According to ML-r2SCAN+U, GeVB2O6 in R-3, #148 has a hole effective mass of 17.0 m0.
At the ML-r2SCAN+rVV10 with HSE06 band edges level, R-3m LaCuO2(01-12) on I41/amd TiO2(101) shows a VBM of the film relative to the substrate of 1.73 eV.
At the ML-r2SCAN meta-GGA level, La4P3O4 in Amm2, #38 shows a heat of formation of -2.77 eV atom⁻¹.
At the ML-r2SCAN meta-GGA level, a neutral Pt vacancy in Sn6PtAc2 in Cmmm, #65 (platinum-rich environment) shows a formation energy of 2.53 eV.
According to ML-r2SCAN+rVV10, orthorhombic Cu3Al (001) on tetragonal Bi2MgO6 (101) (remark: this method failed a lab check) has a work of separation per unit area of 4.54 J m-2.
According to ML-r2SCAN with HSE06's shift, amorphous Al60Hf40 oxide (remark: a learned potential made the glass; this method failed a lab check) has a predicted Tauc bandgap Eg of 5.81 eV.
At the ML-r2SCAN+rVV10 level, C5H5CaIN3O in C2/c, #15 shows an electron band mass of 5.8 m0.
At the ML-r2SCAN+rVV10 level, a CuAu (101) coating on Al-terminated Ta2AlC (0001) (211 MAX structure) (remark: this method failed a lab check) shows an interface separation energy of 3.29 J m-2.